These calculated values have been blurred a little, so none is exact

bixbyite In2O3, nearest-neighbor pair of an O_i interstitial and tin substituting for indium | approximate HSE06 | binding energy with the Fermi level at the host's own trapped hole's level -1.27 eV
monoclinic HfO2, Al_Hf-Al_Hf pair | approximate HSE06 | reaction energy gain for Al_Hf(-1) + Al_Hf(-1) → Al_Hf–Al_Hf(-2) -0.02 eV